# ML estimates for known or invented materials (not simulated directly)

We ran ML-r2SCAN with HSE06's shift on amorphous Si$_{28.8}$Al$_{4.7}$B$_{3.9}$La$_{1.6}$O$_{37.9}$N$_{23.2}$ (remark: a learned potential made the glass; this method failed a lab check) and found that its predicted Tauc gap is 5.33 eV.
We ran ML-r²SCAN on a solid solution of selenium in silver at a temperature of 600 K and found that its free energy of segregation to grain boundaries is -0.32 eV.